ML estimates (not first-principles results)

## Cu<sub>3</sub>MoO<sub>3</sub> in Cmmm, orthorhombic
ML-r2SCAN meta-GGA results
largest local moment: 0.63 Bohr magnetons

## I41/amd ScVO4(101) on Pnma LaInO3(100)
ML-r2SCAN+rVV10 with HSE06 band edges results
CBO (ScVO<sub>4</sub> relative to LaInO<sub>3</sub>): -1.01 eV

## NdNiSn<sub>3</sub> in I4mm, tetragonal
ML-r2SCAN meta-GGA results
remark: 4f moments left out
magnetic moment: 0.000 μ_B/atom

## AlBS3 in Cc
ML-DD-r2SCANH with spin-orbit coupling results
difference between the lowest direct and fundamental band gaps (E<sub>dir</sub> − E<sub>g</sub>) in DD-r2SCANH: 0.072 eV

## TaAl2Pt in P4/mmm
ML-r2SCAN meta-GGA results
ε<sub>2</sub> at 5 eV excluding the intraband (Drude) term: 10.1

## MnAl<sub>5</sub>Si<sub>5</sub>Rh<sub>11</sub> in R-3m, rhombohedral
ML-r2SCAN meta-GGA results
maximum spin moment within an atomic sphere: 3.97 Bohr magnetons

## Zr<sub>2</sub>FeRh<sub>3</sub>As<sub>4</sub> in P-4m2, tetragonal
ML-r2SCAN meta-GGA results
lowest-energy plasmon: 19.6 eV

## Zn<sub>8</sub>Cu<sub>4</sub>Ge<sub>3</sub>PtRh<sub>2</sub> in P1, triclinic
ML-r2SCAN meta-GGA results
cell volume per atom: 14.1 Å3/atom

## C<sub>6</sub>H<sub>16</sub>CdCl<sub>2</sub>O<sub>11</sub> in C2/c, monoclinic
ML-r2SCAN meta-GGA results
r2SCAN band gap without spin-orbit coupling: 4.97 eV

## GaAs(111)A covered by TlI(001), lattice match 3
ML-r2SCAN+rVV10 with HSE06 band edges results
CBO (TlI relative to GaAs): -0.30 eV

## R-3 La4Ti3O12(0001) on Fm-3m CaF2(110)
ML-r2SCAN+rVV10 results
interface dipole potential step ΔV: -0.06 eV

## CsTl<sub>2</sub>Ge<sub>2</sub>Cl<sub>7</sub> in C2/m, monoclinic
ML-r2SCAN+rVV10 shifted to the HSE06 gap results
estimated onset energy in excess of the band gap E<sub>g</sub>: 0.030 eV

## K<sub>3</sub>BaEu<sub>4</sub>P<sub>4</sub>F<sub>4</sub> in P4/nmm, tetragonal
ML-r2SCAN meta-GGA results
vib. free energy (298 K): -31 meV atom⁻¹

## Y<sub>4</sub>Ni<sub>3</sub>Pt in Pmm2, orthorhombic
ML-r2SCAN meta-GGA results
DOS at the Fermi level (SOC included): 0.73 per eV per atom

## MoTiSi<sub>4</sub> in Amm2, orthorhombic
ML-r2SCAN meta-GGA results
lowest principal unscreened plasma frequency: 2.57 eV

## Fr2CsEuF6 in Fm-3m
ML-r2SCAN meta-GGA results
m*<sub>DOS</sub>,h: 23.4 m0

## CsVF6 in R-3m
ML-r2SCAN shifted to the HSE06 gap results
refractive index for 589 nm light polarised normal to the c axis: 1.62

## ScUC2 in R-3m
ML-r2SCAN meta-GGA results
Drude plasma energy (maximum over directions): 2.83 eV

## Na<sub>2</sub>MgZnSb<sub>2</sub> in Ibam, orthorhombic, at 300 kelvin
ML-r2SCAN+rVV10 results
lattice thermal conductivity at a grain size of 100 nm: 1.07 W/m-K

## CaTaS<sub>3</sub> in Pnma, orthorhombic
ML-r2SCAN meta-GGA results
average interband dielectric loss factor ε″ over the 800–2500 nm band: 5.7

## SrCuZnF6 in C2
ML-r2SCAN meta-GGA results
ZPVE: 44.5 meV atom⁻¹

## SrTi(PO4)2 in P-3
ML-r2SCAN+U shifted to the HSE06 gap results
zero-frequency electronic birefringence Δn(0): 0.0236

## Cu<sub>4</sub>Zn<sub>2</sub>Ga<sub>3</sub> in P4<sub>1</sub>22, tetragonal
ML-r2SCAN meta-GGA results
ε<sub>2</sub> at 1.5 eV excluding the intraband (Drude) term: 38.1

## Mn<sub>5</sub>SO<sub>8</sub> in C2/m, monoclinic
ML-HSE06 hybrid DFT results
index of refraction (n): 1.96